Compound & Space group & Method & Elastic modulus c11 [GPa] \\
\hline
Sn2Ta2Mg3 & Immm & ML-r2SCAN & 138 \\
CuY2Sb2 & C2/m & ML-r2SCAN & 130 \\
Ga4RhBa & Pmma & ML-r2SCAN & 105 \\
Ba2AsAlSe5 & Pnma & ML-r2SCAN+rVV10 & 54 \\
MnY2Cu & P4/mmm & ML-r2SCAN & 107 \\
Ru4BiKAs4 & P4/mmm & ML-r2SCAN & 167 \\
RbDyCdTe3 & Cmcm & ML-r2SCAN+rVV10 & 55 \\
Sr2MgIr4Si3 & P-4m2 & ML-r2SCAN & 217 \\
GeNbO & I4/mmm & ML-r2SCAN & 249 \\
Ca3Al3In & Pnma & ML-r2SCAN & 76 \\
Ir2Ba3 & R-3 & ML-r2SCAN & 51 \\
IrZn4C3 & P-3m1 & ML-r2SCAN & 282 \\
Zn3MnF8 & Cm & ML-r2SCAN+U & 96 \\
PdTi6Sb & Pm-3 & ML-r2SCAN & 238 \\
TiTc2O6 & Cm & ML-r2SCAN+U and HSE06 & 359 \\
CaMg14NiO16 & Pmmm & ML-r2SCAN+U & 308 \\